Surrogate-model predictions for real and hypothetical materials (not simulated directly)

With ML-r²SCAN with HSE06's shift, we obtain for amorphous S49Sb16Te35 (remark: a learned potential made the glass; this method failed a lab check) an estimated Tauc gap of 0.83 eV. Calculations on amorphous GeO2/P2O5-doped SiO2 (15.1 mol% GeO2 and 7.5 mol% P2O5) with ML-r²SCAN with HSE06's shift (remark: a learned potential made the glass; this method failed a lab check) yield an estimated Tauc gap of 6.24 eV. Calculations on a-Se49S40Ga11 with ML-r²SCAN with HSE06's shift (remark: a learned potential made the glass; this method failed a lab check) yield an estimated Tauc gap of 1.53 eV. Calculations on a-Se36Y34As15Ti15 with ML-r²SCAN with HSE06's shift (remark: a learned potential made the glass; this method failed a lab check) yield an estimated Tauc gap of 2.36 eV. With ML-r²SCAN with HSE06's shift, we obtain for amorphous Si72P17Ge11 oxide (remark: a learned potential made the glass; this method failed a lab check) an estimated Tauc gap of 6.33 eV. Calculations on a-S58Te30In7Sb5 with ML-r²SCAN with HSE06's shift (remark: a learned potential made the glass; this method failed a lab check) yield an estimated Tauc gap of 0.89 eV. Calculations on amorphous Si76Hf24 oxynitride with 71% N with ML-r²SCAN with HSE06's shift (remark: a learned potential made the glass; this method failed a lab check) yield an estimated Tauc gap of 3.89 eV. With ML-r²SCAN with HSE06's shift, we obtain for a-TiO2-GeO2-SiO2 (34 mol% GeO2 and 28 mol% SiO2, balance TiO2) (remark: a learned potential made the glass; this method failed a lab check) an estimated Tauc gap of 4.67 eV. With ML-r²SCAN with HSE06's shift, we obtain for amorphous Pt75Li14Si11 oxide (remark: a learned potential made the glass; this method failed a lab check) an estimated Tauc gap of 3.70 eV. With ML-r²SCAN with HSE06's shift, we obtain for amorphous Hf67Si27Ta6 oxide (remark: a learned potential made the glass; this method failed a lab check) an estimated Tauc gap of 5.42 eV. Calculations on a-S43Ge33Sb24 with ML-r²SCAN with HSE06's shift (remark: a learned potential made the glass; this method failed a lab check) yield an estimated Tauc gap of 0.71 eV. With ML-r²SCAN with HSE06's shift, we obtain for a-Zr44Ga42Te14 (remark: a learned potential made the glass; this method failed a lab check) an estimated Tauc gap of 2.32 eV. With ML-r²SCAN with HSE06's shift, we obtain for a-As31Se30Sb23In16 (remark: a learned potential made the glass; this method failed a lab check) an estimated Tauc gap of 0.50 eV. With ML-r²SCAN with HSE06's shift, we obtain for a-Sn34La31Sb18Se17 (remark: a learned potential made the glass; this method failed a lab check) an estimated Tauc gap of 1.19 eV. With ML-r²SCAN with HSE06's shift, we obtain for a-Sb46Te36Se18 (remark: a learned potential made the glass; this method failed a lab check) an estimated Tauc gap of 0.68 eV. Calculations on a-Y2O3-HfO2-Nb2O5 (36.8 mol% Y2O3 and 13.5 mol% Nb2O5, balance HfO2) with ML-r²SCAN with HSE06's shift (remark: a learned potential made the glass; this method failed a lab check) yield an estimated Tauc gap of 4.55 eV.